Estimates, from a fitted model

Columns: ML-estimated index n; ML-estimated band gap [eV]
Al1.81Ga0.19O3, 1.78 8.12
Rb2Ni2(SO4)3 langbeinite, 1.62 4.23
SrRuTeO6, 2.24 1.06
Ba2CaO3, 1.93 4.69
Sr3Ga2Ge3O12 (Ia-3d), 1.82 4.73
CsCl0.8Br0.2, 1.65 7.61
Tb2BaO4, 2.01 4.72
KInTiO4, 1.91 3.81
NaGd(WO4)2, 2.02 4.57
ReH6PbN3O4, 1.94 3.06
Rb3AgAs2S7Pb2, 2.52 1.86
Zr0.71Y0.29O1.893, 2.12 5.03
AlInAs2, 3.19 1.56
Lu2Si2Sn3S10, 2.74 2.13
Sr2MgAs2H4O10, 1.68 5.37
Sr2TiGe2O8, 1.80 4.34